Estimated by a model fitted to DFT

hexagonal niobium nitride (10-11) on iridium monosilicide (010)
functional: ML-predicted r²SCAN+rVV10
work of separation: 3.86 J/m²

I4/mmm Li2CN2(101) on R-3m MgAl2Se4(0001)
functional: ML-predicted r²SCAN+rVV10
work of separation: 0.28 J/m²

tungsten mononitride (0001) on calcium selenide (100)
functional: ML-predicted r²SCAN+rVV10
remark: this method failed a lab check: work of separation
work of separation: 1.25 J/m²

hafnium monosilicide (210) (FeB structure)/potassium(110) interface
functional: ML-predicted r²SCAN+rVV10
remark: this method has passed no lab check, and failed one on pairs that react
work of separation: 0.85 J/m²